amorphous Ga0.46Te0.26Se0.28 by ML-DFT-HSE06 (remark: a learned potential made the glass) → estimated bandgap without tail states 2.1 eV
AlYAg2Se4 (space group Pmn21) by ML-DFT-r2SCAN → CBM effective mass 0.3 m_e
PtSnIn3VLa2 (space group R3) by ML-DFT-r2SCAN → intraband plasma frequency 1.6 eV
(100)-oriented Sc3C4 surface (space group I4/m) by ML-DFT-r2SCAN → work function 3.1 eV